Machine-learning estimates, not calculations

1. wurtzite AlN (P63mc), Zr on Al's site next to interstitial Co: ML-estimated HSE (remark: shallow levels aren't counted) (+1/0) level relative to the valence band maximum 4.08 eV
2. m-ZrO₂, Ba at the Zr position next to Be in an interstitial position: ML-estimated HSE pair binding energy (energy released on pairing) for Fermi energy at the conduction band edge 0.25 eV
3. beta-Ga₂O₃, Ag at the Ga position next to Sn at the Ga position: ML-estimated HSE pair binding energy (energy released on pairing) for Fermi energy at mid-gap 0.85 eV
4. GaAs, Te hopping between interstitial positions, singly positive: ML-estimated r²SCAN migration barrier 1.01 eV
5. InP, F at the P position next to Be in an interstitial position: ML-HSE pair binding energy (energy released on pairing) for neutral defects 1.38 eV
6. 4H-SiC (P63mc), P on Si's site next to a vacancy of Si: surrogate HSE (remark: shallow levels aren't counted) (+1/0) level relative to the valence band maximum 0.66 eV
7. corundum (Al₂O₃), C at the Al position next to Sn at the Al position: ML-estimated HSE (remark: shallow levels aren't counted) (-4/-5) level relative to the valence band maximum 8.02 eV
8. MgO (Fm-3m), Te migration by the interstitial mechanism, rock-salt, charge +2: surrogate HSE migration barrier 1.92 eV
9. La2O3 (P-3m1), As migration by the vacancy mechanism, hexagonal, on O's site, paired with a vacancy of O, charge -1: surrogate r²SCAN migration barrier 2.87 eV
10. zinc-blende GaSb (F-43m), S on Sb's site next to interstitial Cu: ML-HSE pair binding energy (energy released on pairing) for (S_Sb-Cuᵢ)[+2] from S_Sb[+1] + Cuᵢ[+1] -0.1 eV
11. TiO₂ (P4₂/mnm), Si hopping between interstitial positions, rutile, doubly positive: ML-estimated HSE migration barrier 1.14 eV
12. quartz-type GeO₂, La at the Ge position next to a Ge vacancy defect: surrogate HSE (remark: shallow levels aren't counted) (-3/-5) level relative to the valence band maximum 5.45 eV